crystal, functional, remark, electron barrier height [eV]
I4/mmm In(101) on F-43m BN(110), ML-r²SCAN+rVV10 with HSE06 band edges, this method failed a lab check, 2.06
PtSi(100) [Pnma] on top of BaSiN2(010) [Cmce], ML-r²SCAN+rVV10 with HSE06 band edges, this method failed a lab check, 3.62
Ir(111) [Fm-3m] on top of ErAuSn(110) [F-43m], ML-r²SCAN+rVV10 with HSE06 band edges, this method failed a lab check; 4f levels left out, 0.10
AcH2(111) [Fm-3m] on top of SrIn2P2(0001) [P6_3/mmc], ML-r²SCAN+rVV10 with HSE06 band edges, this method failed a lab check, 0.72
SrSn(010) [Cmcm] on top of KMgF3(100) [Pm-3m], ML-r²SCAN+rVV10 with HSE06 band edges, this method failed a lab check, 1.83
Cmcm ZrSi(111) on R-3m B6O(0001), ML-r²SCAN+rVV10 with HSE06 band edges, this method failed a lab check, 0.16
"In(001) [I4/mmm] on top of Sr2GeSe4(010) [Ama2], coincidence cell 3", ML-r²SCAN+rVV10 with HSE06 band edges, this method failed a lab check, 0.91
HfN(100) [Fm-3m] on top of SmSI(0001) [R-3m], ML-r²SCAN+rVV10 with HSE06 band edges, this method failed a lab check; 4f levels left out, 0.24
SrMg(110) [Pm-3m] on top of Lu2Ti2O7(110) [Fd-3m], ML-r²SCAN+rVV10 with HSE06 band edges, this method failed a lab check, 0.42
VN(100) [Fm-3m] on top of InGaN2(110) [Pmc2_1] [wurtzite (10-10)], ML-r²SCAN+rVV10 with HSE06 band edges, this method failed a lab check, -0.21
CoGa3(100) [P4_2/mnm] on top of Al5C3N(0001) [P6_3/mmc], ML-r²SCAN+rVV10 with HSE06 band edges, this method failed a lab check, 0.85
P-6m2 MoC(10-11) on Pbam Ca2SnO4(010), ML-r²SCAN+rVV10 with HSE06 band edges, this method failed a lab check, 0.83